About these data: all values are estimated by a machine-learned model of the named method and are neither calculated nor measured. Some random noise has been added.

For the Sb(0001)/RuB2(110) boundary decorated with 5.3 atoms/nm² of Al (remark: not checked against measurements), the work of separation (relaxed separated slabs minus the joined interface, per unit area, with the impurity on its preferred side) expected from ML-DFT (r2SCAN) is about 0.9 J m⁻².
Within the ML-r2SCAN+rVV10 approximation, the impurity-modified work of separation for the Au(111)/baddeleyite-type HfO2(-111) junction incorporating C impurities at 9.2e14 cm⁻² (remark: this method failed a lab check: a work of adhesion's change between two substrates) takes the value 0.5 J m⁻².
If ML-r2SCAN+rVV10 is used for Cr(110) on NiGe(210) with 7.0e14 Ti atoms per square centimetre trapped beneath the film (remark: this method has passed no lab check, and failed one on pairs that react), the resulting relaxed adhesion energy (work per area to split the interface, minimized over which surface keeps the impurity) is about 3.9 J m⁻².
The ML-DFT (r2SCAN) value of the work of adhesion (energy per area to part the interface into relaxed surfaces, leaving the impurity where the energy is lower) for the W(110)/NaF(001) junction incorporating 2.4 B atoms per square nanometre (remark: not checked against measurements) is about 0.22 J m⁻².
For W(110) deposited over Cl at a coverage of 2/3 ML on ZrC(001) (remark: not checked against measurements), ML-DFT (r2SCAN) gives the film-substrate work of separation (including relaxation, with the impurity remaining on the surface where it is more stable) as 0.4 J m⁻².
For the relaxed interfacial work of separation for Sn(100)/VN(001) with C at a coverage of 1/4 ML between film and substrate (remark: this method has passed no lab check, and failed one on pairs that react), the ML-r2SCAN+rVV10 value is 1.5 J m⁻².
Using ML-r2SCAN+rVV10, we find that the film-substrate work of separation (including relaxation, with the impurity remaining on the surface where it is more stable) for the Sn(100)-on-Ni2Si(210) interface carrying a sheet density of 1.0e15 Ti atoms per cm² (remark: this method has passed no lab check, and failed one on pairs that react) is 3.3 J m⁻².
For the Rh(001)/AlF3(10-10) interface with an amount of Cl equivalent to 0.94 ML (remark: this method failed a lab check: a work of adhesion's change between two substrates), the film-substrate work of separation (including relaxation, with the impurity remaining on the surface where it is more stable) expected from ML-r2SCAN+rVV10 is about 0.2 J m⁻².
ML-r2SCAN+rVV10 predicts the relaxed work of separation for Pt(001) bonded to baddeleyite-type HfO2(-111) with Cl at 13.0 atoms per nm² in between (remark: this method failed a lab check: a work of adhesion's change between two substrates) to be 0.92 J m⁻².
The ML-DFT (r2SCAN) data give the relaxed work of adhesion for an overlayer of Pb(001) on NiSi(011) with 0.44 ML of H at the buried interface (remark: not checked against measurements) as 0.6 J m⁻².
Our ML-r2SCAN+rVV10 estimate of the relaxed work of separation (cost per unit area of detaching the film, with the impurity on the more favourable face) for TaB(101) covered first with N at 0.41 monolayer coverage and then with Al(111) (remark: this method has passed no lab check, and failed one on pairs that react) is 2.7 J m⁻².
The ML-r2SCAN+rVV10 work of separation (relaxed, with the impurity staying on whichever surface gives the lower energy) for an overlayer of Pt(001) on Re-terminated ReB2(0001) with 2.3 atoms/nm² of O at the buried interface (remark: this method has passed no lab check, and failed one on pairs that react) is 4.6 J m⁻².
ML-r2SCAN+rVV10 predicts the relaxed interfacial work of separation for a film of Cr(110) on MgO(001) with Zr at a coverage of 0.58 ML at the interface (remark: this method failed a lab check: a work of adhesion's change between two substrates) to be 0.8 J m⁻².
Going by ML-DFT (r2SCAN), the relaxed separation work for an interface holding S at an areal density of 5.4 nm^-2 between Mg(0001) and YF3(010) (remark: not checked against measurements) should be 0.5 J m⁻².
